Estimates for ideal, clean interfaces

tetragonal Ba4As2O(001)/pyrochlore Gd2Ti2O7(100) interface; ML-r2SCAN+rVV10; ideal work of separation (W_sep): 1.18 J/m2
emplectite BiCuS2(001)/fluorite-type HgF2(100) interface; ML-r2SCAN+rVV10; ideal work of separation (W_sep): 0.77 J/m2
orthorhombic YSi(111)/fcc Rh(100) interface; ML-r2SCAN+rVV10; ideal work of separation (W_sep): 4.21 J/m2
hexagonal Hf5Al3N(0001)/orthorhombic BaH2(001) interface; ML-r2SCAN+rVV10 (remark: this method failed a lab check: work of separation); ideal work of separation (W_sep): 1.81 J/m2
trigonal SiO2(10-10)/α-SeO2(100) interface; ML-r2SCAN+rVV10; ideal work of separation (W_sep): 1.79 J/m2
orthorhombic Hf3AlN(001)/rhombohedral B13C2(01-12) interface; ML-r2SCAN+rVV10; ideal work of separation (W_sep): 4.26 J/m2
Pm-3m NiAl(111) on P-3m1 Nd2O2S(0001); ML-r2SCAN+rVV10 (remark: this method failed a lab check: work of separation); ideal work of separation (W_sep): 2.23 J/m2
hexagonal Ti(0001)/orthorhombic HfSi2(010) interface; ML-r2SCAN+rVV10; ideal work of separation (W_sep): 5.28 J/m2